Surrogate-model predictions

estimated r²SCAN+rVV10 gives Pnma Ni2Si(101) on Fm-3m Pt(100) a work of separation W_sep of 4.5 J/m^2. estimated r²SCAN+rVV10 predicts that Zn(0001)/TiAl-terminated Ti3AlN(111) (remark: this method has passed no lab check, and failed one on pairs that react) has a work of separation W_sep of 2.8 J/m^2. estimated r²SCAN+rVV10 gives I-42m Ag2BaGeS4(100) on I4/m Ga2Te5(100) a work of separation W_sep of 0.6 J/m^2. estimated r²SCAN+rVV10 gives P63/mmc ZrNi3(0001) on Fm-3m ScSe(100) a work of separation W_sep of 2 J/m^2. estimated r²SCAN+rVV10 predicts that B2 NdZn(100)/cubic Ca(100) has a work of separation W_sep of 1.6 J/m^2. estimated r²SCAN+rVV10 predicts that cubic NaCl(100)/tetragonal ZnGeP2(110) has a work of separation W_sep of 0.3 J/m^2. estimated r²SCAN+rVV10 predicts that body-centered cubic Nb(111)/α-GaGeTe(0001) (remark: this method failed a lab check: work of separation) has a work of separation W_sep of 1.7 J/m^2. estimated r²SCAN+rVV10 predicts that cubic V3Sb(111)/MgCu2-type YNi2(100) has a work of separation W_sep of 3.6 J/m^2. estimated r²SCAN+rVV10 gives Pm-3m PbTiO3(100) on Fm-3m CeO2(111) a work of separation W_sep of 1.1 J/m^2. estimated r²SCAN+rVV10 predicts that Ni(111)/Sc2Si2O7(110) (remark: this method failed a lab check: a work of adhesion's change between two substrates) has a work of separation W_sep of 1.1 J/m^2. estimated r²SCAN+rVV10 predicts that AlB2-type YbSi2(11-20)/hexagonal Zr5Al3C(0001) has a work of separation W_sep of 2.9 J/m^2. estimated r²SCAN+rVV10 gives body-centered cubic Li(111)/fcc Cu(100) a work of separation W_sep of 2 J/m^2. estimated r²SCAN+rVV10 predicts that R-3 CaPdF6(11-20) on P42/mmc PtS(110) has a work of separation W_sep of 0.8 J/m^2. estimated r²SCAN+rVV10 gives orthorhombic YFeO3(110)/tetragonal MgF2(101) a work of separation W_sep of 1.5 J/m^2. estimated r²SCAN+rVV10 predicts that trigonal SrZn2As2(0001)/orthorhombic Rb2S3(100) has a work of separation W_sep of 0.5 J/m^2. estimated r²SCAN+rVV10 predicts that Re(0001)/VN(001) (remark: this method has passed no lab check, and failed one on pairs that react) has a work of separation W_sep of 2.6 J/m^2. estimated r²SCAN+rVV10 predicts that P42/mnm Ti2N(111) on Pm-3m BaNbO3(110) has a work of separation W_sep of 2.3 J/m^2. estimated r²SCAN+rVV10 gives hexagonal CdSe(11-20)/cubic BaS(100) a work of separation W_sep of 0.4 J/m^2.